ML estimates for known or invented materials (not simulated directly)

When Al₂Zn₁₅Fe₃Mo₁₀ intermetallic [Pmn2₁] is calculated with ML-r²SCAN, the net magnetic moment is 0.001 μB per atom.